Estimates, from a fitted model

ML-estimated bandgap [eV]:
CsBa2Cl5 is 7.63
C0.42Si0.58 is 2.23
CeGa2CuO6 (cerium gallium copper oxide) is 2.40
Zn0.982Cr1.256P0.75Ga0.004O4 is 2.93
SrCa2H2Sb2O9 (space group P212121, #19) is 4.15
GaBi3SeO9 (space group P63, #173) is 3.05
BaTe0.85S0.15 is 3.04
Fe0.7Mn0.3Se (iron manganese selenide) is 1.15
TiCs0.85Sc0.15Se2 is 0.77
ZnW0.47Mo0.53O4 (zinc tungsten molybdenum oxide) is 3.46
Tl2Cu2SnO4 (thallium copper tin oxide) (space group Ibam, #72) is 1.77
Be0.99Cd0.01Te (beryllium cadmium telluride) is 2.87
CaCu3S3 is 1.59
SrLi4B1.98Gd0.02O6 is 6.53
I0.85Br0.15 is 1.24
KSi2P2.95As0.05 is 1.70
Be3P2 is 1.56
V4Cr2Se0.2O12.8 is 2.40
Cu2Sn0.1Si0.9S3 is 2.14
Bi0.1Sb1.9Se3 is 1.05
Cd0.97Sr0.03Se (cadmium strontium selenide) (space group F-43m, #216) is 1.82
ZnO0.76F0.24 (space group R-3m, #166) is 4.04
Ge6O is 0.85
Sb2CuSe4 is 0.66
Tl6SCl4 is 2.32
Li0.3Ag0.7SbTe2 is 0.50
KRb3Nb2S11 (potassium rubidium niobium sulfide) is 2.25
Na0.25Li0.75InO2 (sodium lithium indium oxide) (space group I41/amd, #141) is 4.04
Zn2BiBr7 (zinc bismuth bromide) is 3.26
ScEuV2O8 (scandium europium vanadium oxide) is 3.17
YCsGeSe4 (space group P212121, #19) is 2.25
Fe4SeS3 is 0.83